Learned estimates of DFT results (not calculations)

We ran ML-DFT-r2SCAN on Y₃Mg₃IrCu₂ (P6̄2m) and found that its spectral width of the indefinite-permittivity range is 0.000 eV.

We ran ML-DFT-r2SCAN on ScSbGe (Cmcm) and found that its spectral width of the indefinite-permittivity range is 0.000 eV.

When Ta₁₀Ti₁₀Ga₃Ge₅ (P6̄2m) is calculated with ML-DFT-r2SCAN, the spectral width of the indefinite-permittivity range is 0.000 eV.

We ran ML-DFT-r2SCAN on TiCuSn₂ (P2₁/m) and found that its spectral width of the indefinite-permittivity range is 0.000 eV.

When Fe₈Co₉PdPt₃Rh₃ (P4/mmm) is calculated with ML-DFT-r2SCAN, the spectral width of the indefinite-permittivity range is 0.000 eV.

We ran ML-DFT-r2SCAN on Sc2FeB2 (Cmmm) and found that its spectral width of the indefinite-permittivity range is 0.000 eV.

We ran ML-DFT-r2SCAN on Sr₂Ca₄La₃Pa₆Al₂₁ (R3̄m) and found that its spectral width of the indefinite-permittivity range is 0.000 eV.

We ran ML-DFT-r2SCAN on CaRh₂Ge₂ (I4/mmm) and found that its spectral width of the indefinite-permittivity range is 0.000 eV.

We ran ML-DFT-r2SCAN on SrSc₂In₂ (P4/mbm) and found that its spectral width of the indefinite-permittivity range is 0.000 eV.

When Pt₃S₂ (I4/mmm) is calculated with ML-DFT-r2SCAN, the spectral width of the indefinite-permittivity range is 0.000 eV.

We ran ML-r2SCAN+rVV10 on Mg6RhBi2 (Immm) and found that its spectral width of the indefinite-permittivity range is 0.000 eV.

We ran ML-DFT-r2SCAN on Ni₅Au₄ (I4/mmm) and found that its spectral width of the indefinite-permittivity range is 0.000 eV.

We ran ML-r2SCAN+rVV10 on Sc6Ra5F (C2/m) and found that its spectral width of the indefinite-permittivity range is 0.000 eV.

We ran ML-DFT-r2SCAN on HfCuP₂ (I4̄m2) and found that its spectral width of the indefinite-permittivity range is 0.000 eV.

We ran ML-DFT-r2SCAN on LaGa₂ (P6/mmm) and found that its spectral width of the indefinite-permittivity range is 0.000 eV.

We ran ML-DFT-r2SCAN on Co₂Rh₄Ir₅ (C2/m) and found that its spectral width of the indefinite-permittivity range is 0.000 eV.

When Y₃Zr₅Ta₄Os₁₂ (Ima2) is calculated with ML-DFT-r2SCAN, the spectral width of the indefinite-permittivity range is 0.000 eV.

We ran ML-DFT-r2SCAN on Y₃IrRh₂ (P4/mmm) and found that its spectral width of the indefinite-permittivity range is 0.000 eV.

We ran ML-DFT-r2SCAN on Rh₇Ir (I4/mmm) and found that its spectral width of the indefinite-permittivity range is 0.000 eV.

We ran ML-DFT-r2SCAN on SrPt₂P (P6₂22) and found that its spectral width of the indefinite-permittivity range is 0.000 eV.

We ran ML-DFT-r2SCAN on Ba₂Pd₃InSn₄ (P4̄m2) and found that its spectral width of the indefinite-permittivity range is 0.000 eV.

We ran ML-DFT-r2SCAN on IrAuGa (P6₃/mmc) and found that its spectral width of the indefinite-permittivity range is 0.000 eV.

When Pd₅Ga₂Sb (I4/mcm) is calculated with ML-DFT-r2SCAN, the spectral width of the indefinite-permittivity range is 0.000 eV.

When Sr₂BaLaS₄ (P2/m) is calculated with ML-r2SCAN+rVV10, the spectral width of the indefinite-permittivity range is 0.000 eV.

We ran ML-DFT-r2SCAN on La₃Cu (Immm) and found that its spectral width of the indefinite-permittivity range is 0.000 eV.

We ran ML-DFT-r2SCAN on Si₃AsPtRh₃ (Pbcm) and found that its spectral width of the indefinite-permittivity range is 0.001 eV.

We ran ML-DFT-r2SCAN on La₂Co₂Si₇Sn₄Pt₆ (I4₁/amd) and found that its spectral width of the indefinite-permittivity range is 0.000 eV.

We ran ML-DFT-r2SCAN on Ca4Ru3O10 (Cmce) and found that its spectral width of the indefinite-permittivity range is 0.272 eV.

When CaSGe₂ (Cmcm) is calculated with ML-DFT-r2SCAN, the spectral width of the indefinite-permittivity range is 0.534 eV.

We ran ML-DFT-r2SCAN on CaNi₂Ga₉ (I4₁/amd) and found that its spectral width of the indefinite-permittivity range is 0.000 eV.

We ran ML-DFT-r2SCAN on ReMo₂Pt₁₂ (P3m1) and found that its spectral width of the indefinite-permittivity range is 0.000 eV.

When Sr7Ca3Sc7Ti7 (Immm) is calculated with ML-DFT-r2SCAN, the spectral width of the indefinite-permittivity range is 0.000 eV.